ML-HSE06 + SOC gives the junction between Al$_{0.75}$Ga$_{0.25}$As$_{0.0625}$Sb$_{0.9375}$ and Al$_{0.25}$Ga$_{0.75}$As, strained to InP (001) (remark: this method failed a lab check) a valence band offset ΔE$_v$ (positive if lower in Al$_{0.25}$Ga$_{0.75}$As) of 0.5 eV.
ML-r²SCAN predicts that CsRbGeP$_2$S$_8$ in Pmmn, #59 has a bulk modulus B$_0$ of 12 GPa.
ML-r2SCAN with HSE06 band edges predicts that interstitial H in Sr9Cu2Zn4O14 in C2/m (in the growth that favours it most) (remark: further charges may be stable) has an E$_{form}$ (E$_F$ at midgap) of 0.8 eV.
ML-r²SCAN gives InZn$_3$ in I4/mmm, #139 a r2SCAN plasma frequency of 9.6 eV.
ML-r²SCAN gives Zr$_{20}$Co$_2$Si$_6$Bi$_5$ in Cm, #8 an E$_f$ of -0.6 eV per atom.
ML-r²SCAN predicts that amorphous Ge73Y27 oxide (remark: a learned potential made the glass) has an E$_{form}$ of -2.5 eV per atom.
ML-r2SCAN+rVV10 predicts that SrMgOS in P6$_3$mc, #186 has a predicted E$_g$ of 3.7 eV.
ML-r²SCAN predicts that ordered CsSi$_{0.6}$Ge$_{0.4}$AsSe$_{0.6}$S$_{0.4}$ in P6$_3$mc, #186 has a predicted E$_g$ of 1.8 eV.